Surrogate-model predictions

AlF3(0001) [R-3c] with a TiSb2(110) [I4/mcm] overlayer
functional: ML-estimated r2SCAN+rVV10
remark: this method failed a lab check: work of separation
work of separation: 0.6 J/m²